Estimates for ideal, clean interfaces

ML-predicted r2SCAN+rVV10 predicts that Fm-3m Th(100) on Fm-3m NbN(100) has a work per unit area to separate the interface into two free surfaces of 2.63 J/m².

ML-predicted r2SCAN+rVV10 predicts that P4/mmm MnPd(101) on Fd-3m SrPd2(111) has a work per unit area to separate the interface into two free surfaces of 2.26 J/m².

ML-predicted r2SCAN+rVV10 predicts that a film of hexagonal WC(10-10) on orthorhombic ScGe2(021) has a work per unit area to separate the interface into two free surfaces of 2.68 J/m².

ML-predicted r2SCAN+rVV10 gives a film of hexagonal LiPd(10-10) on rhombohedral RbSmSe2(10-11) (remark: this method failed a lab check: work of separation) a work per unit area to separate the interface into two free surfaces of 1.04 J/m².